Estimates for ideal, clean interfaces

HfH₂ (101)/TiAl (001) / ML-estimated r2SCAN+rVV10 / work of separation (WoS): 3.65 J m⁻²
LiGa (100)/CaSe (100) / ML-estimated r2SCAN+rVV10 (remark: this method failed a lab check: work of separation) / work of separation (WoS): 0.88 J m⁻²
V₃B₂ (201)/NaCl (100) / ML-estimated r2SCAN+rVV10 (remark: this method failed a lab check: work of separation) / work of separation (WoS): 0.57 J m⁻²
K₂S₃ (010)/SrMoO₄ (112) / ML-estimated r2SCAN+rVV10 / work of separation (WoS): 0.93 J m⁻²
P63/mmc AuSn(0001) on Fm-3m Li2O(111) / ML-estimated r2SCAN+rVV10 (remark: this method failed a lab check: work of separation) / work of separation (WoS): 0.59 J m⁻²
ZnAl₂Te₄ (100)/InAs (100) / ML-estimated r2SCAN+rVV10 / work of separation (WoS): 0.9 J m⁻²
Ti₆O (0001)/Y₂Si₂O₇ (010) / ML-estimated r2SCAN+rVV10 (remark: this method failed a lab check: work of separation) / work of separation (WoS): 1.78 J m⁻²
ScPt (110)/LaRhO₃ (001) / ML-estimated r2SCAN+rVV10 (remark: this method failed a lab check: work of separation) / work of separation (WoS): 3.44 J m⁻²
P63/mcm Hf5Ge3(10-10) on P21/c La2Si2O7(011) / ML-estimated r2SCAN+rVV10 (remark: this method failed a lab check: work of separation) / work of separation (WoS): 1.59 J m⁻²
R-3m MgCN2(01-12) on Ibam Ba2ZnAs2(110) / ML-estimated r2SCAN+rVV10 / work of separation (WoS): 0.38 J m⁻²
Ta₃AlC₂ (0001)/Ti₅Al₂C₃ (0001) / ML-estimated r2SCAN+rVV10 / work of separation (WoS): 5.38 J m⁻²
body-centered cubic W (100)/BaSnO₃ (100) / ML-estimated r2SCAN+rVV10 (remark: this method failed a lab check: work of separation) / work of separation (WoS): 3.23 J m⁻²